Ba2As2O5 (P2_1/c)
functional: ML-r2SCAN shifted to the HSE06 gap
E_onset (direct absorption, α = 1/μm): 4.23 eV

PbZnOCl2 (P2_1/c)
functional: ML-r2SCAN shifted to the HSE06 gap
E_onset (direct absorption, α = 1/μm): 4.81 eV

C5H4ClNO (Pna2_1)
functional: ML-r2SCAN+rVV10 shifted to the HSE06 gap
E_onset (direct absorption, α = 1/μm): 4.54 eV

KHg2PaBr6 (P-3m1)
functional: ML-r2SCAN+rVV10 shifted to the HSE06 gap
E_onset (direct absorption, α = 1/μm): 2.08 eV

α-barium pentafluoroaluminate
functional: ML-r2SCAN shifted to the HSE06 gap
E_onset (direct absorption, α = 1/μm): 9.83 eV

SrCa2As2 (P-3m1)
functional: ML-r2SCAN+rVV10 shifted to the HSE06 gap
E_onset (direct absorption, α = 1/μm): 2.54 eV

AgZn2AlS4 (I-42m)
functional: ML-r2SCAN shifted to the HSE06 gap
E_onset (direct absorption, α = 1/μm): 3.28 eV

Sr3Ga3SbSi2O14 (P321)
functional: ML-r2SCAN shifted to the HSE06 gap
E_onset (direct absorption, α = 1/μm): 5.79 eV

Rb2HgCd2Te4 (I222)
functional: ML-r2SCAN+rVV10 shifted to the HSE06 gap
E_onset (direct absorption, α = 1/μm): 2.09 eV

Cs3Br2Cl (C2/c)
functional: ML-r2SCAN+rVV10 shifted to the HSE06 gap
E_onset (direct absorption, α = 1/μm): 5.76 eV

InSi2Ge4Se12 (P-1)
functional: ML-r2SCAN shifted to the HSE06 gap
E_onset (direct absorption, α = 1/μm): 1.67 eV

TlCrNbO6 (P312)
functional: ML-r2SCAN shifted to the HSE06 gap
E_onset (direct absorption, α = 1/μm): 2.06 eV

Y2MgPtO6 (I-42m)
functional: ML-r2SCAN shifted to the HSE06 gap
E_onset (direct absorption, α = 1/μm): 4.19 eV

C14H12N2O4MoZn (P-1)
functional: ML-r2SCAN+rVV10 shifted to the HSE06 gap
E_onset (direct absorption, α = 1/μm): 3.55 eV

Ag2Bi2O2TeS (P4mm)
functional: ML-r2SCAN shifted to the HSE06 gap + spin-orbit coupling
E_onset (direct absorption, α = 1/μm): 0.86 eV

AgCu5F12 (P-1)
functional: ML-r2SCAN shifted to the HSE06 gap
E_onset (direct absorption, α = 1/μm): 2.99 eV

RbNa2GdNb2O8 (P-3m1)
functional: ML-r2SCAN shifted to the HSE06 gap
E_onset (direct absorption, α = 1/μm): 6.06 eV

Y3Tm2Hf6Bi3O24 (Cc)
functional: ML-r2SCAN shifted to the HSE06 gap
E_onset (direct absorption, α = 1/μm): 4.59 eV

Ca2ZnTeO6 (R3)
functional: ML-r2SCAN shifted to the HSE06 gap
E_onset (direct absorption, α = 1/μm): 4.62 eV

CaBiVO5 (P21/c)
functional: ML-r2SCAN shifted to the HSE06 gap
E_onset (direct absorption, α = 1/μm): 4.61 eV

Ba3Sr3Mn2Pd2O12 (Cc)
functional: ML-r2SCAN shifted to the HSE06 gap
E_onset (direct absorption, α = 1/μm): 2.05 eV

LiNaZnH4 (P2_1/m)
functional: ML-r2SCAN shifted to the HSE06 gap
E_onset (direct absorption, α = 1/μm): 5.60 eV

C8H10Cu2I3NO2 (P-1)
functional: ML-r2SCAN+rVV10 shifted to the HSE06 gap
E_onset (direct absorption, α = 1/μm): 1.81 eV

Mg2H2Te (I4/mmm)
functional: ML-r2SCAN+rVV10 shifted to the HSE06 gap
E_onset (direct absorption, α = 1/μm): 3.55 eV

Na2Pd(NO3)4 (P21/c)
functional: ML-r2SCAN shifted to the HSE06 gap
E_onset (direct absorption, α = 1/μm): 4.18 eV

Dy2(CN2)3 (C2/m)
functional: ML-r2SCAN shifted to the HSE06 gap
E_onset (direct absorption, α = 1/μm): 4.00 eV

BaAg2SnSeS3 (Cm)
functional: ML-r2SCAN shifted to the HSE06 gap
E_onset (direct absorption, α = 1/μm): 2.58 eV

SrH2Br (Fmmm)
functional: ML-r2SCAN+rVV10 shifted to the HSE06 gap
E_onset (direct absorption, α = 1/μm): 4.98 eV

MgAl2GeO6 (R3)
functional: ML-r2SCAN shifted to the HSE06 gap
E_onset (direct absorption, α = 1/μm): 6.52 eV

BaAg2ZnF8 (P-1)
functional: ML-r2SCAN shifted to the HSE06 gap
E_onset (direct absorption, α = 1/μm): 2.91 eV

Ba2La2Cu2Ti2O11 (P4/mmm)
functional: ML-r2SCAN shifted to the HSE06 gap
E_onset (direct absorption, α = 1/μm): 3.15 eV

indium iodate (P-3m1)
functional: ML-r2SCAN+rVV10 shifted to the HSE06 gap
E_onset (direct absorption, α = 1/μm): 4.86 eV